Q: What does ML-r2SCAN+rVV10 give for Pd(001) on top of TiAl-terminated Ti$_3$AlC(001) (remark: this method failed a lab check)?
A: The work of interfacial separation per unit area is 4.80 J m-2.

Q: What does ML-r2SCAN+rVV10 give for Pb(001) on top of Hf-terminated SrHfO$_3$(101) (remark: this method failed a lab check)?
A: The work of interfacial separation per unit area is 0.58 J m-2.

Q: What does ML-r2SCAN+rVV10 give for Be(0001) on top of C54-type TiSi$_2$(001) (remark: this method failed a lab check)?
A: The work of interfacial separation per unit area is 2.85 J m-2.

Task: estimate the ML-r2SCAN+rVV10 result for Au(111) on ScPO4(100) (zircon structure) (remark: this method failed a lab check).
Answer: work of interfacial separation per unit area 0.50 J m-2

Task: estimate the ML-r2SCAN+rVV10 result for Ni(111) on Zr-ended ZrB2(0001) (aluminium diboride structure) (remark: this method failed a lab check).
Answer: work of interfacial separation per unit area 5.07 J m-2

Task: estimate the ML-r2SCAN+rVV10 result for Pb(111) on top of CuAlO$_2$(01−12) (remark: this method failed a lab check).
Answer: work of interfacial separation per unit area 0.56 J m-2

Task: estimate the ML-r2SCAN+rVV10 result for Ta(110) on PtSi(111) (MnP structure) (remark: this method failed a lab check).
Answer: work of interfacial separation per unit area 4.13 J m-2

Task: estimate the ML-r2SCAN+rVV10 result for Pd(111) on B-ended HfB2(0001) (aluminium diboride structure) (remark: this method failed a lab check).
Answer: work of interfacial separation per unit area 4.65 J m-2

Task: estimate the ML-r2SCAN+rVV10 result for Os(0001) on top of ScB$_2$(10−11) (remark: this method failed a lab check).
Answer: work of interfacial separation per unit area 4.19 J m-2

Task: estimate the ML-r2SCAN+rVV10 result for In(101) on top of V$_2$C(111) (remark: this method failed a lab check).
Answer: work of interfacial separation per unit area 2.43 J m-2

Q: What does ML-r2SCAN+rVV10 give for Ru(0001) on Nb2C(0001) (anti-CdI2 structure) (remark: this method failed a lab check)?
A: The work of interfacial separation per unit area is 5.88 J m-2.

Q: What does ML-r2SCAN+rVV10 give for Cr(110) on Ta3N5(110) (pseudobrookite structure) (remark: this method failed a lab check)?
A: The work of interfacial separation per unit area is 2.53 J m-2.

Task: estimate the ML-r2SCAN+rVV10 result for Y(0001) on top of NbB(010) (remark: this method failed a lab check).
Answer: work of interfacial separation per unit area 3.28 J m-2

Task: estimate the ML-r2SCAN+rVV10 result for Cu(111) on top of Zr-terminated CaZrO$_3$(010) (remark: this method failed a lab check).
Answer: work of interfacial separation per unit area 1.18 J m-2

Task: estimate the ML-r2SCAN+rVV10 result for In(101) on top of IrO$_2$(110) (remark: this method failed a lab check).
Answer: work of interfacial separation per unit area 2.40 J m-2

Task: estimate the ML-r2SCAN+rVV10 result for Zr(0001) on top of CeO$_2$(111) (remark: this method failed a lab check).
Answer: work of interfacial separation per unit area 3.08 J m-2

Task: estimate the ML-r2SCAN+rVV10 result for K(110) on Al2O3(100) (β-gallia structure) (remark: this method failed a lab check).
Answer: work of interfacial separation per unit area 0.23 J m-2

Task: estimate the ML-r2SCAN+rVV10 result for Pt$_3$Sn(111) on top of Ta-terminated Ta$_2$AlC(0001) (remark: this method failed a lab check).
Answer: work of interfacial separation per unit area 5.02 J m-2

Q: What does ML-r2SCAN+rVV10 give for In(101) on top of RuSi(110) (remark: this method failed a lab check)?
A: The work of interfacial separation per unit area is 1.79 J m-2.

Q: What does ML-r2SCAN+rVV10 give for Sc(0001) on top of TeO$_2$(100) (remark: this method failed a lab check)?
A: The work of interfacial separation per unit area is 5.59 J m-2.

Task: estimate the ML-r2SCAN+rVV10 result for Hf(0001) on TiSi-ended Ti5Si3(0001) (Mn5Si3 structure) (remark: this method failed a lab check).
Answer: work of interfacial separation per unit area 3.86 J m-2

Task: estimate the ML-r2SCAN+rVV10 result for Mg(0001) on top of Sr-terminated SrSnO$_3$(010) (remark: this method failed a lab check).
Answer: work of interfacial separation per unit area 0.86 J m-2

Q: What does ML-r2SCAN+rVV10 give for Re(0001) on top of TiAl-terminated Ti$_3$AlC(111) (remark: this method failed a lab check)?
A: The work of interfacial separation per unit area is 5.43 J m-2.

Q: What does ML-r2SCAN+rVV10 give for Cu(111) on top of Zr-terminated SrZrO$_3$(101) (remark: this method failed a lab check)?
A: The work of interfacial separation per unit area is 1.18 J m-2.